Machine-learning estimates, not calculations

Hf5Te4(110)/RuO2(100) interface / ML-r²SCAN+rVV10 / work of separation per unit area 2.53 J/m²
Ca2PI(0001)/Te(10-10) interface / ML-r²SCAN+rVV10 / work of separation per unit area 0.16 J/m²
Pd2Si(11-21)/Ru(0001) interface / ML-r²SCAN+rVV10 / work of separation per unit area 4.21 J/m²
AlTi4N3(0001)/Tm(10-10) interface / ML-r²SCAN+rVV10 / work of separation per unit area 3.16 J/m²
Pm-3m PaIr3(110) on F-43m YNiSb(110) / ML-r²SCAN+rVV10 (remark: this method failed a lab check: work of separation) / work of separation per unit area 3.55 J/m²
Pd(111)/Cu2SnTe3(101) interface / ML-r²SCAN+rVV10 / work of separation per unit area 2.23 J/m²
Fm-3m Rh(100) on P63/mmc Mo2GaC(10-10) / ML-r²SCAN+rVV10 / work of separation per unit area 3.4 J/m²
Ti2AlC(0001)/Pd4Se(001) interface / ML-r²SCAN+rVV10 / work of separation per unit area 5.05 J/m²
Nb3Ge(100)/ScAs(100) interface / ML-r²SCAN+rVV10 / work of separation per unit area 1.97 J/m²
HgCdO2(11-1)/TiS2(0001) interface / ML-r²SCAN+rVV10 / work of separation per unit area 0.48 J/m²
Ti5Si4(001)/Co2AlSi2(11-20) interface / ML-r²SCAN+rVV10 / work of separation per unit area 3.37 J/m²
VRh3(100)/ZnCr2O4(100) interface / ML-r²SCAN+rVV10 (remark: this method failed a lab check: work of separation) / work of separation per unit area 3.33 J/m²